Surrogate-model predictions

According to estimated DFT-HSE06, an O–Sn defect pair (OSi–SnSi) in diamond cubic Si [Fd-3m, no. 227] has a complex binding energy for Fermi energy at mid-gap (positive = bound) of 0.77 eV. According to ML-DFT-HSE06, O on Ga's site next to Re on In's site in InGaZnO4 [P2/m] (an ordered alloy) (remark: shallow levels aren't counted) has a (3+/2+) charge transition level above the VBM of 1.6 eV. At the estimated DFT-HSE06 level, Ru on Si's site next to S on C's site in 4H-SiC [P63mc] (remark: shallow levels aren't counted) shows a (3+/2+) charge transition level above the VBM of 0.27 eV. At the ML-predicted DFT-r2SCAN level, Re migration by the vacancy mechanism in Al2O3 [R-3c] (corundum, on Al's site, paired with a vacancy of Al, charge +1) shows a migration barrier of 3.19 eV. At the ML-DFT-HSE06 level, B on Ca's site next to Re on Ca's site in CaF2 [Fm-3m] shows a complex binding energy for B(Ca)^- + Re(Ca)^0 ⇌ (B(Ca)–Re(Ca))^- (positive = bound) of 1.86 eV. According to ML-estimated DFT-HSE06, a Cu–Zr defect pair (CuHf–ZrHf) in baddeleyite-type HfO2 (remark: shallow levels aren't counted) has a (−/2−) charge transition level above the VBM of 1.98 eV. At the surrogate DFT-HSE06 level, As on N's site next to Sc on Al's site in wurtzite AlN [P63mc] shows a complex binding energy for As(N)^3+ + Sc(Al)^0 ⇌ (As(N)–Sc(Al))^3+ (positive = bound) of 0.58 eV. At the ML-DFT-HSE06 level, a Be–Na defect pair (Be(In)–Na(i)) in bixbyite In2O3 [Ia-3, no. 206] shows a complex binding energy for Be(In)^0 + Na(i)^+ ⇌ (Be(In)–Na(i))^+ (positive = bound) of 0.58 eV. According to surrogate DFT-HSE06, a Cu–In defect pair (CuZr–InZr) in monoclinic ZrO2 [P21/c, no. 14] has a complex binding energy for Cu(Zr)^- + In(Zr)^- ⇌ (Cu(Zr)–In(Zr))^2- (positive = bound) of 0.19 eV. According to ML-predicted DFT-HSE06, an As–Ti defect pair (AsN–TiSi) in beta-Si3N4 has a complex binding energy for As(N)^2+ + Ti(Si)^0 + h⁺ ⇌ (As(N)–Ti(Si))^3+ (positive = bound) of 1.32 eV. According to surrogate DFT-HSE06, a Ge–Mn defect pair (GeGa–MnGa) in wurtzite GaN [P63mc, no. 186] has a complex binding energy for neutral pair from neutral constituents (positive = bound) of 2.12 eV. According to ML-predicted DFT-HSE06, a Ca–Cu defect pair (Ca(Si)–Cu(i)) in α-quartz SiO2 (remark: shallow levels aren't counted) has a (2+/+) charge transition level above the VBM of 0.5 eV. At the ML-DFT-HSE06 level, a N–Na defect pair (N(i)–Na(i)) in hexagonal La2O3 [P-3m1, no. 164] shows a complex binding energy for neutral pair from neutral constituents (positive = bound) of 2.92 eV. According to ML-predicted DFT-HSE06, an As–Mg defect pair (AsSn–MgSn) in tetragonal rutile SnO2 (remark: shallow levels aren't counted) has a (0/−) charge transition level above the VBM of 0.96 eV. According to estimated DFT-HSE06, a Re–Y defect pair (ReGa–YGa) in β-Ga2O3 [C2/m, no. 12] (remark: shallow levels aren't counted) has a (+/0) charge transition level above the VBM of 3.56 eV. According to ML-estimated DFT-HSE06, interstitial Li next to interstitial vanadium (V, which isn't a vacancy) in zinc-blende GaSb [F-43m] (remark: shallow levels aren't counted) has a (2+/+) charge transition level above the VBM of 0.39 eV.